Estimated by a model fitted to DFT

Task: estimate the ML-estimated HSE06 result for a magnesium vacancy complexed with an interstitial copper atom (V(Mg)–Cuᵢ) in rocksalt magnesia (remark: shallow levels aren't counted).
Answer: transition level above valence band (+1/0) 1.03 eV

Q: What does ML-HSE06 give for a beryllium dopant on a titanium site complexed with a nitrogen dopant on an oxygen site (Be(Ti)–N(O)) in tetragonal STO (I4/mcm, no. 140)?
A: The binding energy (positive if they attract) (Be_Ti(-2) + N_O(+2) → Be_Ti–N_O(0)) is 0.77 eV.

Task: estimate the ML-estimated HSE06 result for a strontium dopant on a zirconium site complexed with a zirconium vacancy (Sr(Zr)–V(Zr)) in monoclinic zirconium dioxide.
Answer: binding energy (positive if they attract) (Sr_Zr(-2) + v_Zr(-4) → Sr_Zr–v_Zr(-6)) -0.84 eV

Task: estimate the ML-HSE06 result for a lithium dopant on a silicon site complexed with interstitial silicon (Li(Si)–Siᵢ) in quartz (silicon dioxide) (P3₂21, no. 154) (remark: shallow levels aren't counted).
Answer: transition level above valence band (-1/-3) 6.76 eV

Q: What does ML-HSE06 give for an iron dopant on a zinc site complexed with a niobium dopant on an indium site (Fe(Zn)–Nb(In)) in IGZO (P2/m, no. 10) (an ordered alloy) (remark: shallow levels aren't counted)?
A: The transition level above valence band (+3/+2) is 1.5 eV.

Q: What does surrogate HSE06 give for O on N's site next to interstitial O in wurtzite AlN (P63mc)?
A: The binding energy (positive if they attract) (Fermi level at the conduction band's bottom) is 1.71 eV.

Q: What does ML-r²SCAN give for Zr migration by the interstitial mechanism in ZnTe (F-43m) (zinc-blende, charge +1)?
A: The migration barrier is 1.56 eV.

Task: estimate the ML-r²SCAN result for diffusion of the Na(La)-V(La) complex in hexagonal lanthana (P3̄m1, no. 164) (5- charge state).
Answer: migration barrier 1.6 eV

Q: What does surrogate HSE06 give for Hf on La's site next to Ni on Al's site in rhombohedral LaAlO3 (R-3c)?
A: The binding energy (positive if they attract) (Hf_La(+1) + Ni_Al(-1) → Hf_La–Ni_Al(0)) is 0.35 eV.

Task: estimate the ML-r²SCAN result for diffusion of the Sn(Cd)-V(Cd) complex in zincblende cadmium telluride (F4̄3m, no. 216) (neutral charge state).
Answer: migration barrier 1.44 eV

Q: What does ML-predicted HSE06 give for Ta on Zn's site next to interstitial Cu in zinc-blende ZnS (F-43m)?
A: The binding energy (positive if they attract) (Ta_Zn(+1) + Cu_i(-1) → Ta_Zn–Cu_i(0)) is 1.09 eV.

Task: estimate the ML-predicted HSE06 result for a germanium dopant on a zirconium site complexed with a silicon dopant on a hafnium site (Ge(Zr)–Si(Hf)) in ordered Hf₀.₅Zr₀.₅O₂ (Pc, no. 7) (an ordered alloy) (remark: shallow levels aren't counted).
Answer: transition level above valence band (+1/0) 1 eV